None of the values below was calculated or measured; each is a machine-learned estimate of what the named method would yield. Some random noise has been added.

Our ML-predicted HSE06 estimate of the defect-pair binding energy (all species neutral, positive for attraction) for substitutional N on the O site paired with Sb at a site normally held by O at nearest-neighbour distance in cuprite Cu2O is -0.22 eV.
The value we adopt for the ML-predicted HSE06 neutral-pair binding energy (positive when the pair is more stable than its separate neutral parts) of Ni at an interstitial site taken up by a vacancy on the In sublattice in InP (F-43m) is 3.8 eV.
This section concerns one W atom in place of a host Al atom in the first coordination shell of substitutional C on the La site in LaAlO3, whose binding energy (neutral pair relative to its separate neutral parts, positive if bound) in ML-predicted HSE06 is 1.8 eV.
The ML-predicted HSE06 defect-pair binding energy for the nearest-neighbour configuration of Mo at a site normally held by Sn and substitutional P on the Sn site in SnO (remark: all defects neutral) is about 0.1 eV.
The ML-predicted HSE06 functional places the association energy (energy released on pairing, with all species neutral) for α-Al2O3 with substitutional C on the O site sitting right next to Br occupying one O site at 4.9 eV.
This section concerns the Au_i defect in the first coordination shell of a single As atom replacing O in LaAlO3 (R-3c), whose neutral binding energy (referenced to the two isolated neutral defects, positive if pairing is favoured) in ML-predicted HSE06 is 1.9 eV.
ML-predicted HSE06 | vanadium on the N sublattice and one S atom in an interstitial position in adjacent positions in the Si2N2O (Cmc21) lattice | pair binding strength (energy by which the neutral pair lies below its separate neutral constituents) | 2.8 eV
Note that the ML-predicted HSE06 defect-pair binding energy (all species neutral, positive for attraction) for the N-on-O substitution paired with substitutional In on the Zr site at nearest-neighbour distance in ZrSiO4 (I41/amd) is 0.0 eV.
Density functional theory with ML-predicted HSE06 puts the pair binding energy (neutral charge states, negative if unbound) for a complex of an interstitial Ta atom and one Be atom in place of a host Si atom at nearest-neighbour separation in hafnon, HfSiO4 at 8.8 eV.
Based on ML-predicted HSE06, the binding energy (neutral pair relative to its separate neutral parts, positive if bound) for BAs (F-43m) with a single B interstitial sitting right next to S at a site normally held by As is estimated at about 1.9 eV.
For the first-neighbour pair formed by the Cu interstitial and an extra C atom between lattice sites in BN (P63/mmc), the complex binding energy (sum of the two neutral formation energies minus that of the neutral pair) at the ML-predicted HSE06 level of theory is 4.3 eV.
Note that the ML-predicted HSE06 pair binding energy (energy of the isolated neutral defects minus that of the neutral pair) for an interstitial vanadium atom next to the Cl-on-N substitution in bulk hexagonal BN is 2.26 eV.
In this work, the pair binding energy (energy of the isolated neutral defects minus that of the neutral pair) for MgO with the H-on-O substitution sitting right next to one Mn atom in an interstitial position at the ML-predicted HSE06 level is about 5.1 eV.
Within the ML-predicted HSE06 approximation, the pair dissociation energy (energy needed to split the neutral pair into isolated neutral defects) for the first-neighbour pair formed by the Cr_Zn substitutional defect and the S_i defect in wurtzite ZnO takes the value about 2.51 eV.
System: S substituting for Se with a single Au interstitial as its nearest neighbour in ZnSe (F-43m); functional: ML-predicted HSE06; association energy (energy released on pairing, with all species neutral): about 0.64 eV.
For F at an interstitial site in the first coordination shell of Ag at an interstitial site in diamond, we find the ML-predicted HSE06 neutral-state binding energy to be 4.5 eV.
For the nearest-neighbour configuration of a single Ge atom replacing Si and substitutional Nb on the Si site in zircon, ZrSiO4, the ML-predicted HSE06 binding energy (drop in energy from two distant neutral defects to one neutral pair) is about 0.72 eV.
